# A fitted model's guesses for materials that may not exist

According to ML-HSE06 with spin–orbit coupling, In0.25Ga0.75As0.25Sb0.75/In0.8125Al0.1875As0.6875Sb0.3125 on In0.0625Al0.9375Sb(001) (remark: this method failed a lab check) has a ΔEv (first layer relative to the second layer) of 0.34 eV.

According to ML-r²SCAN, Li in hcp Co at 400 K has a ΔG_seg (bulk → GB) of -0.24 eV.

At the ML-r²SCAN level, CoFeB glass (atomic ratio Co:Fe:B = 62:17:21) (remark: a learned potential made the glass) shows a formation energy per atom (E_form) of 0.02 eV per atom.

At the ML-HSE level, Ra3(BO3)As(01-18) (space group R-3m, no. 166) (from the bulk band edges) shows an ionisation energy of 2.31 eV.

At the ML-r²SCAN level, a dilute Fe solute in Mo (space group Im-3m) shows a solution energy E_sol (elemental solute reference) of 0.61 eV.

According to ML-r2SCAN+rVV10 with HSE06 band edges, the Rh (111)/ZrO2 (110) (polar orthorhombic hafnia type) interface has an n-type SBH of 2.63 eV.

According to ML-r2SCAN+rVV10 with HSE06 band edges, Au(001) on SrHfO3(001) (orthorhombic perovskite structure) has an n-type SBH of 2.77 eV.

According to ML-r2SCAN+D3, amorphous As48Ge8Sb7Te37 (remark: a learned potential made the glass) has a formation energy per atom (ΔEf) of 0.10 eV per atom.

At the ML-r2SCAN, quasi-harmonic to first order level, BaGaBO4 (space group I-4, no. 82) shows a mean linear thermal expansion coefficient at room temperature from r2SCAN of 6.2 ppm/K.

According to ML-r2SCAN+rVV10, Ca3La2Au3 (space group P63/mcm, no. 193) has a shear modulus of 13.3 GPa.

According to ML-r2SCAN+U, MnReF6 (space group R-3) has an electron effective mass m* of 17.3 m_e.

According to ML-r2SCAN with HSE06 band edges, O vacancy in La2Zr2O7 (space group P-1) (in the growth that favours it most) (remark: further charges may be stable) has a midgap formation energy of -1.56 eV.

According to an ML model of a dielectric-dependent hybrid with spin–orbit coupling, β-Al0.25In0.25Ga1.5O3/β-Al0.5Ga1.5O3 on β-Al1.25Ga0.75O3(−201) (remark: this method failed a lab check) has a ΔEc (second layer relative to the first layer) of 0.34 eV.

At the ML model of the study of adsorption in HSE06 (starting from r2SCAN's structures) level, HfMoC2(01-12) (space group R-3m, no. 166) shows an energy of hydrogen adsorption with the Heyd–Scuseria–Ernzerhof (HSE06) functional of -0.66 eV.

At the ML-r²SCAN level, In/Zn site exchange in YZnIn (space group P63/mmc, no. 194) (charge: 0) shows a formation energy of a close antisite pair of 0.33 eV.

According to ML-r2SCAN+rVV10, As/Se site exchange in ZnGa12As2Se13 (space group Cm, no. 8) (charge: 0) has a formation energy of a close antisite pair of 0.12 eV.

According to ML-r²SCAN, La5ScMg6 (space group Cmmm) has a K0 of 35.5 GPa.

At the ML-r²SCAN level, YThPt2 (space group P21/m, no. 11) shows an estimated energy band gap of 0.00 eV.

At the ML-r2SCAN+rVV10 level, MnNb2Se6(20-1) (space group C2/m, no. 12) shows a specific surface energy of 0.19 J/m².

At the ML-r²SCAN level, LaCu4Pt (space group F-43m) shows a K0 of 128 GPa.

According to ML-r2SCAN+rVV10, the Ar (100) (Fm-3m)/MgGeN2 (100) (Pna21) interface, lattice match 2 (remark: this method failed a lab check) has a work of separation W_sep of 0.15 J/m².

According to ML-r2SCAN on a learned potential's paths, diffusion of interstitial sulfur in KS2AtO8 (space group P-3m1, no. 164) (ion charge: 1, path: the easiest) has an Em of 1.04 eV.

According to ML-r2SCAN, quasi-harmonic to first order, RuFeAl2 (space group Fm-3m) has a mean linear thermal expansion coefficient at room temperature from r2SCAN of 9.0 ppm/K.

At the ML-r²SCAN level, CuInBe2(20-21) (space group P-6m2, no. 187) shows a vacuum work function of 4.41 eV.